monolayer SnS2 on Cu(111) / ML-r2SCAN+rVV10 with HSE06 band edges (remark: this method failed a lab check) / electron barrier: 0.25 eV
monolayer GeS on MoSi2(110) / ML-r2SCAN+rVV10 with HSE06 band edges (remark: this method failed a lab check) / electron barrier: 0.89 eV
monolayer phosphorene contacted by Ir(110) / ML-r2SCAN+rVV10 with HSE06 band edges (remark: this method failed a lab check) / electron barrier: 0.52 eV
monolayer Sb2Te3 contacted by Zn(0001) / ML-r2SCAN+rVV10 with HSE06 band edges (remark: this method failed a lab check) / electron barrier: -0.18 eV
monolayer HfSe2 contacted by TaS2 / ML-r2SCAN+rVV10 with HSE06 band edges (remark: this method failed a lab check) / electron barrier: 1.14 eV
monolayer GaS on NiTe2 / ML-r2SCAN+rVV10 with HSE06 band edges (remark: this method failed a lab check) / electron barrier: 0.98 eV
monolayer Bi2Se3 contacted by MoSi2(110) / ML-r2SCAN+rVV10 with HSE06 band edges (remark: this method failed a lab check) / electron barrier: -0.78 eV
monolayer MoTe2 contacted by MoSi2(110) / ML-r2SCAN+rVV10 with HSE06 band edges (remark: this method failed a lab check) / electron barrier: 0.51 eV
monolayer GeS contacted by Sn(101) / ML-r2SCAN+rVV10 with HSE06 band edges (remark: this method failed a lab check) / electron barrier: 1.02 eV
monolayer WSe2 contacted by Ca2N / ML-r2SCAN+rVV10 with HSE06 band edges (remark: this method failed a lab check) / electron barrier: 0.58 eV
monolayer arsenene on Cr(110) / ML-r2SCAN+rVV10 with HSE06 band edges (remark: this method failed a lab check) / electron barrier: 0.84 eV
monolayer GeS contacted by HfSiS / ML-r2SCAN+rVV10 with HSE06 band edges (remark: this method failed a lab check) / electron barrier: 1.54 eV
monolayer PdSe2 contacted by Cu(110) / ML-r2SCAN+rVV10 with HSE06 band edges (remark: this method failed a lab check) / electron barrier: 0.87 eV
monolayer InSe contacted by Ru(11-20) / ML-r2SCAN+rVV10 with HSE06 band edges (remark: this method failed a lab check) / electron barrier: 1.03 eV
monolayer GeS contacted by 1T-TaS2 / ML-r2SCAN+rVV10 with HSE06 band edges (remark: this method failed a lab check) / electron barrier: 1.94 eV
monolayer MoSSe (S side down) on Mo(110) / ML-r2SCAN+rVV10 with HSE06 band edges (remark: this method failed a lab check) / electron barrier: 0.65 eV
monolayer SnS on VTe2 / ML-r2SCAN+rVV10 with HSE06 band edges (remark: this method failed a lab check) / electron barrier: 1.61 eV
monolayer GaSe contacted by TiC(100) / ML-r2SCAN+rVV10 with HSE06 band edges (remark: this method failed a lab check) / electron barrier: 1.04 eV
monolayer SnS2 on ZrN(100) / ML-r2SCAN+rVV10 with HSE06 band edges (remark: this method failed a lab check) / electron barrier: 0.18 eV
monolayer WSSe (S side down) contacted by Ti3C2Cl2 / ML-r2SCAN+rVV10 with HSE06 band edges (remark: this method failed a lab check) / electron barrier: 0.62 eV
monolayer ZrSe2 contacted by HfTe2 / ML-r2SCAN+rVV10 with HSE06 band edges (remark: this method failed a lab check) / electron barrier: 0.23 eV
monolayer PdS2 contacted by Pt(110) / ML-r2SCAN+rVV10 with HSE06 band edges (remark: this method failed a lab check) / electron barrier: 0.79 eV
monolayer ZrSe3 on Au(110) / ML-r2SCAN+rVV10 with HSE06 band edges (remark: this method failed a lab check) / electron barrier: 0.31 eV
monolayer ZrSe2 contacted by VSe2 / ML-r2SCAN+rVV10 with HSE06 band edges (remark: this method failed a lab check) / electron barrier: 0.36 eV